Estimates from a network trained on simulations (not first-principles results):

Within ML-r2SCAN with hybrid band edges, amorphous B0.8Ga0.2O1.5 on InP (remark: a learned potential made the glass; this method failed a lab check) is found to have a CBM of B₀.₈Ga₀.₂O₁.₅ relative to InP of 3.79 eV.
Within ML-r2SCAN with hybrid band edges, the GaN/a-N₀.₉Nb₀.₁O₂.₅ interface (remark: a learned potential made the glass; this method failed a lab check) is found to have a CBM of N₀.₉Nb₀.₁O₂.₅ relative to GaN of 2.29 eV.